Values estimated by a neural network for known or invented materials (not calculations)

PbTi0.75Hf0.25O3/KTaO3 interface, (001) orientation, at the in-plane lattice constant of PrScO3 / an ML model of a dielectric-dependent hybrid + SOC (remark: this method failed a lab check) / hole barrier from the first layer into the second 0.93 eV
PbGeO3/SrSn0.5Ti0.5O3 on Sr0.5Pb0.5Hf0.75Sn0.25O3(001) / an ML model of a dielectric-dependent hybrid + SOC (remark: this method failed a lab check) / hole barrier from the first layer into the second 0.99 eV